double perovskite Ba2TmSbO6, vacancy on the oxygen sublattice (VO), in the growth that favours it most / ML-r²SCAN with HSE06 band edges (remark: further charges may be stable) / defect formation enthalpy with the Fermi energy at midgap 1.67 eV
Ra2AgScO4 in P4/mmm, No. 123, interstitial radium (Ra(i)), in the growth that favours it most / ML-r²SCAN+rVV10 with HSE06 band edges (remark: further charges may be stable) / defect formation enthalpy with the Fermi energy at midgap 4.37 eV
Cd3Se2S in Cc, interstitial Cl / an ML model of the study of a defect (r²SCAN+rVV10, against HSE06's band edges) (remark: further charges may be stable) / E_f(defect) at EF = (EV + EC)/2 for the most favorable chemical potentials 1.98 eV
GeSi5C6 in P3m1, interstitial H / an ML model of the study of a defect (r²SCAN+rVV10, against HSE06's band edges) (remark: further charges may be stable) / E_f(defect) at EF = (EV + EC)/2 for the most favorable chemical potentials 2.92 eV